According to ML-DFT (r2SCAN), LaH3 [P-3c1] has a predicted gap slope with log volume of 1.6 eV.
According to ML-r²SCAN+U, Fr3HfFe2CoF14 [Pmc21] has a predicted gap slope with log volume of 0.5 eV.
According to ML-r²SCAN+rVV10, C12H10P2BO4 [C2/c] has a predicted gap slope with log volume of 1.1 eV.
According to ML-r²SCAN+rVV10, LiAlTeSe [Cc] has a predicted gap slope with log volume of 0.7 eV.
At the ML-DFT (r2SCAN) level, CaMnPF [P-1] shows a predicted gap slope with log volume of 1.2 eV.
At the ML-r²SCAN+U level, Co2Ru5O16 [P63mc] shows a predicted gap slope with log volume of 0.7 eV.
At the ML-r²SCAN+U level, CrTeO2 [P1] shows a predicted gap slope with log volume of 1.8 eV.
According to ML-r²SCAN+rVV10, InSbS [Cm] has a predicted gap slope with log volume of 0.0 eV.
At the ML-r²SCAN+U level, ScHfO3 [P-1] shows a predicted gap slope with log volume of 1.7 eV.
According to ML-DFT (r2SCAN), CdNb2Se(P4Se13)(P2Se7) [C2/m] has a predicted gap slope with log volume of 0.8 eV.
According to ML-DFT (r2SCAN), CaSn(SeO4)3 [R3c] has a predicted gap slope with log volume of -6.9 eV.
At the ML-DFT (r2SCAN) level, Zn8TeSe2S5 [P-1] shows a predicted gap slope with log volume of -4.0 eV.